Estimated by a model fitted to DFT

surrogate HSE06 run on 2H-WSe2, sodium–fluorine complex (Na_W–F_Se) (remark: shallow levels aren't counted) finished: (-/2-) thermodynamic transition level above the valence band edge = 0.81 eV